Output of a DFT surrogate (not calculations):

Within ML-r²SCAN, BiNaCs2 (111) in Cmcm is found to have an ionisation energy of 2.12 eV.
Zn2BeTeS2 (110) in Cmc21 was studied in ML-r2SCAN+rVV10, where its ionisation energy equals 6.14 eV.
InZn2AgS4 (102) in I-42m was studied in ML-r²SCAN, where its ionisation energy equals 6.03 eV.
Within ML-r2SCAN+rVV10, the (11-1) surface of K2Rb3Sb2AuKr in C2/m is found to have an ionisation energy of 2.34 eV.
Within ML-r²SCAN, the (001) surface of CaO2 in C2 is found to have an ionisation energy of 5.03 eV.
Within ML-r²SCAN, Bi2Al9Sb9 (11-20) in R3m is found to have an ionisation energy of 4.88 eV.
Within ML-r2SCAN+rVV10, the (001) surface of AgIn3Sb2Te2 in P-4m2 is found to have an ionisation energy of 5.44 eV.
InAlN2 (100) in Pna21 was studied in ML-r²SCAN, where its ionisation energy equals 5.36 eV.
CuLaSrSe3 (132) in Cmcm was studied in ML-r2SCAN+rVV10, where its ionisation energy equals 4.44 eV.
Within ML-r²SCAN, GaRbAs (001) in C2/m is found to have an ionisation energy of 1.61 eV.
Within ML-r²SCAN, TiCd2SiO6 (211) in Fm-3m is found to have an ionisation energy of 6.86 eV.
ScZnBaF7 (10-2) in P21/c was studied in ML-r²SCAN, where its ionisation energy equals 8.25 eV.
Within ML-r²SCAN, U2O3Cl4 (131) in C2/m is found to have an ionisation energy of 6.33 eV.
Within ML-r2SCAN+rVV10, MoO3 (001) in Pnma is found to have an ionisation energy of 8.65 eV.
The (101) surface of Cu5O2(PO4)2 in Pmn21 was studied in ML-r2SCAN+U, where its ionisation energy equals 6.83 eV.
Within ML-r²SCAN, the (010) surface of KSr3Sc3U3AsS12 in P-1 is found to have an ionisation energy of 3.51 eV.
Within ML-r²SCAN, the (110) surface of Ba2Ca(AlO3)2 in P21/m is found to have an ionisation energy of 4.03 eV.
Within ML-r²SCAN, SnAlAsO4 (01-1) in P1 is found to have an ionisation energy of 5.52 eV.
Within ML-r²SCAN, the (100) surface of Ca3Y2Sb4 in P41212 is found to have an ionisation energy of 4.14 eV.
Within ML-r2SCAN+rVV10, Ga11RbSb12 (100) in C2 is found to have an ionisation energy of 3.15 eV.
Nb2Be2CuN5 (100) in Cmc21 was studied in ML-r2SCAN+rVV10, where its ionisation energy equals 4.96 eV.
GeTa2O6 (010) in Cc was studied in ML-r²SCAN, where its ionisation energy equals 6.44 eV.
The (11-20) surface of Cd3CaO4 in R3m was studied in ML-r²SCAN, where its ionisation energy equals 5.23 eV.
Na2GeSe3 (010) in Cmc21 was studied in ML-r2SCAN+rVV10, where its ionisation energy equals 5.10 eV.